Neural-network predictions

Formula; Space group; System; Functional; Remark; Result
CaZrVO6; P-31c, no. 163; -; ML-r²SCAN; -; spin polarisation of current -100 %
Na3Li2Ta5Cu5O20; P1, no. 1; -; ML-r2SCAN+U; -; largest atomic moment 0.71 μB
WO(Te2O5)(TeO3); R-3m, no. 166; -; ML-r2SCAN+rVV10 shifted to the HSE06 gap; -; refractive index at long wavelengths 2.23
Tl2GaBiF6; I4/mmm, no. 139; -; ML-r2SCAN+U shifted to the HSE06 gap; -; refractive index at 589 nm (across c) 2.02
Sc3S; Cmcm, no. 63; -; ML-r²SCAN; -; interband ε2 (1.5 eV) 19.0
AgPtO3; Cmmm; -; ML-r²SCAN; -; sunlight absorbed by an opaque piece 68.1 %
AuNb2Te4; C2/m, no. 12; -; ML-r2SCAN+rVV10; -; states at Fermi level 0.525 per eV per atom
ZrMn2O6; Cm, no. 8; -; ML-r²SCAN; -; magnetic moment 0.000 μB per atom
Y5SiSe4; I4/m, no. 87; -; ML-r2SCAN+rVV10; -; interband ε2 (3 eV) 5.79
La4Zn2Ga24Rh3; P4/mmm, no. 123; -; ML-r²SCAN; -; absorption of a small sphere in water (700 to 1350 nm) 3.26 μm²/μm³
La2S3; Fddd; Mg on La's site; ML-r2SCAN with HSE06 band edges; further charges may be stable; transition level below conduction band (0/-1) 2.04 eV
Zr3MnCo2O; Fd-3m, no. 227; -; ML-r²SCAN; -; volume 14.7 Å³ per atom
NaBa2Nb5O15; P4bm; -; ML-r²SCAN; -; distance to the next conduction band 0.04 eV
Zr2InN (0001) [P6_3/mmc]/ruthenium diphosphide (010) [Pnnm]; -; -; ML-r2SCAN+rVV10; -; interface dipole -0.43 eV
KAgH2; I-42d, no. 122; -; ML-r²SCAN; -; r2SCAN gap without the coupling 2.55 eV
K2CaP2O6; C2/m; -; ML-HSE06; -; refractive index 1.592